Machine-learning estimates, not calculations

Compound & Space group & Case & Functional & Result \\
\hline
polar orthorhombic HfO2 & - & Nb-on-Hf substitution directly beside a single Re atom replacing Hf & surrogate HSE06 & fixed-charge binding energy for Nb_Hf(-2) + Re_Hf(-4) → Nb_Hf–Re_Hf(-6) -0.41 eV \\
4H-SiC & - & B on the Si sublattice and the Cl_i defect side by side & surrogate HSE06 & binding energy, neutral complex from neutral partners 4.7 eV \\
β-Ga2O3 & C2/m & In_Ga-F_i pair & ML-estimated HSE06 & binding energy, neutral complex from neutral partners 0.13 eV \\
wurtzite GaN & P63mc & Mg on Ga's site next to Ti on Ga's site & ML-predicted HSE06 & binding energy (positive if they attract) (Fermi level at mid-gap) 0.6 eV \\
silicon & - & V_Si-C_i complex & estimated HSE06 & binding energy (attraction positive) for v_Si(-1) + C_i(0) → v_Si–C_i(-1) 3 eV \\
wurtzite AlN & - & hafnium replacing an aluminum atom next to tellurium on the nitrogen site & ML-estimated HSE06 & complex binding energy for total charge +1 0.6 eV \\